Machine-learning estimates, not calculations

Task: estimate the ML-r2SCAN+rVV10 result for hexagonal Ti$_{5}$Si$_{3}$ (0001)/rhombohedral Cs$_{2}$O (0001) (remark: this method failed a lab check: work of separation).
Answer: work of separation 1.59 J/m²

Q: What does ML-r2SCAN+rVV10 give for Pu2C3-type Y$_{2}$C$_{3}$ (100)/δ-UO$_{3}$ (100) (remark: this method failed a lab check: work of separation)?
A: The work of separation is 3.04 J/m².

Q: What does ML-r2SCAN+rVV10 give for Pt (001)/TaN-terminated TaN (0001) (ε-TaN type) (remark: this method has passed no lab check, and failed one on pairs that react)?
A: The work of separation is 2.69 J/m².

Task: estimate the ML-r2SCAN+rVV10 result for Pnma PtSi(100) on P-3m1 Ti2O(10-10).
Answer: work of separation 4.35 J/m²